These notes report only estimates from a machine-learned model of what the named methods would give, not calculations or measurements. Some random noise has been added.

For reference, the estimated DFT-HSE06 binding energy (cost of moving the two defects far apart, all species neutral) for a complex of one Au atom adsorbed on the sheet and a single W adatom at nearest-neighbour separation in single-layer WS2 is 1.6 eV.
System: the vacancy–Au complex (V_{O}–Au_{Zr}) in zircon (ZrSiO4); functional: estimated DFT-HSE06; binding energy (positive if they attract) (between neutral defects): 5.48 eV.
For Cl at the P position paired with vanadium at the Ga position in zinc-blende gallium monophosphide, the estimated DFT-HSE06 association energy for neutral defects (> 0 is attractive) is 0.8 eV.
Here the binding energy of the complex (neutral defects, positive = bound) for a defect pair of chlorine in an interstitial position and a cadmium dopant on a zinc site (Cl_i–Cd_Zn) in zinc-blende ZnS (#216) is given by estimated DFT-HSE06 as 1.1 eV.
In the case of a single Co adatom directly beside the Se monovacancy in single-layer WSe2, the association energy (energy released on pairing, with all species neutral) from estimated DFT-HSE06 is 3.0 eV.
Property: binding energy (positive if they attract) (between neutral defects); system: a pair made of Fe substituting for W and Bi substituting for S in tungstenite (tungsten(IV) sulfide) (P63/mmc); estimated DFT-HSE06 value: 1.2 eV.
Property: complex binding energy (neutral defects, isolated defects minus complex); system: F_O-Ge_Sn in α-tin monoxide (P4/nmm); estimated DFT-HSE06 value: 0.2 eV.
The estimated DFT-HSE06 result for the binding energy (positive if they attract) (between neutral defects) of a Bi–Zn defect pair (Bi$_\text{Zn}$–Zn$_\text{i}$) in ZnO is about -0.6 eV.
Based on estimated DFT-HSE06, the binding energy (positive if they attract) (between neutral defects) for the Alᵢ–Fᵢ complex in alpha-alumina is estimated at 7.1 eV.
The binding energy (positive if they attract) (between neutral defects) obtained with estimated DFT-HSE06 for Ta_Sn–H_O in α-SnO is about 0.4 eV.
In the case of a vacancy of O next to interstitial Ni in anatase TiO2 (I41/amd), the association energy (positive if bound) for neutral defects from estimated DFT-HSE06 is 0.3 eV.
Checked the estimated DFT-HSE06 complex binding energy for neutral defects (positive means attraction) for a complex of Ba substituting for Sc and Ti substituting for Sc in cubic Sc2O3 (Ia-3, no. 206) and got about 4.8 eV.
The estimated DFT-HSE06 binding energy (positive if they attract) (between neutral defects) for the Br–Sb complex (Br_Se–Sb_Se) in 2H-tungsten diselenide (P63/mmc) is 1.5 eV.
